These calculated values have been blurred a little, so none is exact

monoclinic hafnium oxide, nearest-neighbor N_O–Lu_Hf pair / approximate HSE (remark: the host may rearrange around Lu_Hf–N_O(+4); N_O(+5) may not be converged) / pair binding energy (Lu_Hf′ + N_O••••• ⇌ (Lu_Hf-N_O)••••, positive means attraction) 1.61 eV
gallium nitride (GaN), nearest-neighbor In_Ga–As_N pair / approximate HSE / pair binding energy (As_N• + In_Ga× ⇌ (As_N-In_Ga)•, positive means attraction) -0.24 eV
α-quartz silica, nearest-neighbor F_i–C_Si pair / approximate HSE (remark: C_Si–F_i(+1) can rearrange into a lower defect; C_Si–F_i can rearrange into a lower defect; F_i(+1) can rearrange into a lower defect; F_i can rearrange into a lower defect) / pair binding energy (C_Si× + F_i• ⇌ (C_Si-F_i)•, positive means attraction) 1.93 eV
beta-gallium oxide, nearest-neighbor N_O–Li_Ga pair / approximate HSE / pair binding energy (neutral defects, positive means attraction) 2.03 eV